compound  method  remark  result
PbHfO3–KTaO3 heterointerface, pseudomorphic on CaSnO3(001)  an ML model of a dielectric-dependent hybrid + SOC  this method failed a lab check  band offset CBM(KTaO3) − CBM(PbHfO3) -0.3 eV
NaTa0.5Sb0.5O3–NaSbO3 heterointerface, pseudomorphic on KNbO3(001)  an ML model of a dielectric-dependent hybrid + SOC  this method failed a lab check  band offset CBM(NaSbO3) − CBM(NaTa0.5Sb0.5O3) -2.1 eV
β-In0.5Ga1.5O3–β-Ga2O3 heterointerface, pseudomorphic on β-Al0.5Ga1.5O3(010)  an ML model of a dielectric-dependent hybrid + SOC  this method failed a lab check  band offset CBM(β-Ga2O3) − CBM(β-In0.5Ga1.5O3) 0.6 eV
YScO3–BaTiO3 heterointerface, pseudomorphic on Sr0.5Ca0.5ZrO3(001)  an ML model of a dielectric-dependent hybrid + SOC  this method failed a lab check  band offset CBM(BaTiO3) − CBM(YScO3) -3.0 eV
K0.5Na0.5TaO3–CaHf0.5Ti0.5O3 heterointerface, pseudomorphic on BaSnO3(001)  an ML model of a dielectric-dependent hybrid + SOC  this method failed a lab check  band offset CBM(CaHf0.5Ti0.5O3) − CBM(K0.5Na0.5TaO3) 0.7 eV
KNbO3–BiGaO3 heterointerface, pseudomorphic on LaGaO3(001)  an ML model of a dielectric-dependent hybrid + SOC  this method failed a lab check  band offset CBM(BiGaO3) − CBM(KNbO3) 1.2 eV
SrTiO3/BaTi0.25Ge0.75O3 on PbSnO3(001)  an ML model of a dielectric-dependent hybrid + SOC  this method failed a lab check  band offset CBM(BaTi0.25Ge0.75O3) − CBM(SrTiO3) -0.5 eV
Ba0.5Pb0.5ZrO3/PbTiO3 on BaHf0.25Ti0.75O3(001)  an ML model of a dielectric-dependent hybrid + SOC  this method failed a lab check  band offset CBM(PbTiO3) − CBM(Ba0.5Pb0.5ZrO3) -1.3 eV
LaAl0.5Lu0.5O3–YSc0.25In0.75O3 heterointerface, pseudomorphic on SrTiO3(001)  an ML model of a dielectric-dependent hybrid + SOC  this method failed a lab check  band offset CBM(YSc0.25In0.75O3) − CBM(LaAl0.5Lu0.5O3) -1.2 eV
NaNb0.25Sb0.75O3/LaAl0.5Sc0.5O3 on KNbO3(001)  an ML model of a dielectric-dependent hybrid + SOC  this method failed a lab check  band offset CBM(LaAl0.5Sc0.5O3) − CBM(NaNb0.25Sb0.75O3) 3.1 eV
LaInO3–KTa0.25Sb0.75O3 heterointerface, pseudomorphic on PbHf0.75Sn0.25O3(001)  an ML model of a dielectric-dependent hybrid + SOC  this method failed a lab check  band offset CBM(KTa0.25Sb0.75O3) − CBM(LaInO3) -2.8 eV
β-LaGaO3–β-Al1.5In0.25Ga0.25O3 heterointerface, pseudomorphic on β-Al1.25In0.25Ga0.5O3(010)  an ML model of a dielectric-dependent hybrid + SOC  this method failed a lab check  band offset CBM(β-Al1.5In0.25Ga0.25O3) − CBM(β-LaGaO3) -0.1 eV